ML-r2SCAN predicts that cubic perovskite RbCaF₃ has an optical dielectric constant of 2.1.
ML-r2SCAN gives the (100) face of Fe₅Ga₂Si (I4/mmm) a surface formation energy of 1.7 J m⁻².
ML-r2SCAN gives the (101̄1) face of Ba₉Sr₃Lu₈Si₂₀ (P6₃/mmc) a surface formation energy of 0.9 J m⁻².
ML-r²SCAN+rVV10 with HSE06 band edges predicts that a film of xenon(100) on aluminum fluoride (011̄2) has a valence band offset (Xe relative to AlF₃) of 5.2 eV.
ML-r2SCAN gives a-Al₂O₃ covered by Rh₃Sn (remark: a learned potential made the glass; this method failed a lab check) an effective work function (EWF) of 4.6 eV.
ML-r²SCAN+rVV10 gives C27H41NO8S (P1) a K_0 of 12 GPa.
ML-RPBE predicts that the (110) surface of ZnCN2 (I-42d) has a DFT-RPBE adsorption energy E_ads of O of 2.5 eV.
ML-r²SCAN+rVV10 predicts that BeSi₂Te (R3m) (temperature: 300) has a κ_L (avg., isotopically pure, 300 K, r2SCAN-BTE) of 66 W m⁻¹ K⁻¹.
ML-HSE06 + SOC predicts that the Ge₀.₈₇₅Sn₀.₁₂₅/Si₀.₅₆₂₅Ge₀.₃₄₃₇₅Sn₀.₀₉₃₇₅ heterojunction on GaAs(001) (remark: this method failed a lab check) has a valence band offset (Ge₀.₈₇₅Sn₀.₁₂₅ relative to Si₀.₅₆₂₅Ge₀.₃₄₃₇₅Sn₀.₀₉₃₇₅) of 0.6 eV.
ML-r²SCAN+rVV10 predicts that a-ZrAlSrLaOxNy (Zr:Al:Sr:La = 48:24:21:7, O:N = 55:45) (remark: a learned potential made the glass) has a tensile modulus of 107 GPa.
ML-r²SCAN+rVV10 with HSE06 band edges gives a film of barium zirconate (100) on gallium(III) selenide (010), fit 2 a valence band offset (BaZrO₃ relative to Ga₂Se₃) of -1.7 eV.
ML-r²SCAN+rVV10 with HSE06 band edges gives R-3m NaYS2(10-14) on P42/mnm MgSb2O6(001), fit 2 a valence band offset (NaYS₂ relative to MgSb₂O₆) of 1.1 eV.
ML-r2SCAN predicts that Cr3Ni3Pd (P4/mmm) has a predicted band-gap energy of 0.0 eV.
ML-r²SCAN with hybrid band edges gives a-Er₀.₇Hf₀.₃O₁.₆₅ on top of InGaP₂ (remark: a learned potential made the glass; this method failed a lab check; 4f levels left out) a conduction band offset (CBO, Er₀.₇Hf₀.₃O₁.₆₅ relative to InGaP₂) of 1.9 eV.
an ML model of a dielectric-dependent hybrid + SOC gives the β-Al₀.₇₅Ga₁.₂₅O₃/β-Al₁.₅In₀.₂₅Ga₀.₂₅O₃ heterojunction on β-In₂O₃(001) (remark: this method failed a lab check) a conduction band offset (β-Al₁.₅In₀.₂₅Ga₀.₂₅O₃ relative to β-Al₀.₇₅Ga₁.₂₅O₃) of 0.3 eV.
ML-r2SCAN gives PdPtSn (P6₃/mmc) a plasma frequency of 6.1 eV.
ML-r2SCAN gives Np4V6Mo4S6O55 (C2/c) a static dielectric constant κ of 10.
ML-r²SCAN+rVV10 predicts that a-Si₀.₅₂P₀.₃₂Li₀.₁₆O₁.₉₂ (remark: a learned potential made the glass) has a volumetric mass density of 2.3 g/cm³.
ML-r²SCAN+rVV10 gives KLiZrSe3 (P21/m) an effective mass of holes of 0.9 m_0.
ML-r2SCAN gives Li₂CuTaTe₄ (P4̄2m) a κ_L (avg., isotopically pure, 300 K, r2SCAN-BTE) of 2.5 W m⁻¹ K⁻¹.
ML-r²SCAN+rVV10 with HSE06 band edges gives the Ge_{Zn} defect in ordered ZnTe₀.₂₅Se₀.₇₅ (R3m) (at the allowed chemical potentials that minimize its formation energy) (remark: further charges may be stable) a defect formation energy with E_F halfway between the VBM and CBM of 1.3 eV.
ML-r²SCAN+rVV10 with HSE06 band edges gives Fm-3m BaS(100) on Cc Cu2GeS3(010) a valence band offset (BaS relative to Cu₂GeS₃) of -1.1 eV.
ML-r2SCAN predicts that Mg₄N₂ClF (R3̄m) has an effective mass of electrons of 0.3 m_0.
ML-HSE06 + SOC predicts that the CdSe₀.₆₈₇₅Te₀.₃₁₂₅/InAs₀.₅₆₂₅P₀.₄₃₇₅ heterojunction on InP(001) (remark: this method failed a lab check) has a valence band offset (CdSe₀.₆₈₇₅Te₀.₃₁₂₅ relative to InAs₀.₅₆₂₅P₀.₄₃₇₅) of -0.1 eV.